Cu on BAs(001) by ML-r²SCAN with HSE06 band edges (remark: this method failed a lab check) => hole barrier 0.5 eV